Machine-learning estimates, not calculations

formula, system, functional, result
Ge-I, Ga-Mo pair (Ga_Ge–Mo_Ge), ML-estimated HSE06, binding energy (positive if they attract) (Fermi level at the conduction band's bottom) 0.25 eV
baddeleyite-type HfO₂, Na-S pair (Na_Hf–S_O), surrogate HSE06, binding energy (positive if they attract) (Na_Hf(-1) + S_O(+6) → Na_Hf–S_O(+5)) 5.03 eV
4H-SiC, Al-F pair (Al_C–Fᵢ), ML-predicted HSE06, binding energy (positive if they attract) (between neutral defects) 2.6 eV
bixbyite Y₂O₃, Cl-Y pair (Cl_O–Yᵢ), ML-HSE06, binding energy (positive if they attract) (Cl_O(+1) + Y_i(+2) → Cl_O–Y_i(+3)) -0.37 eV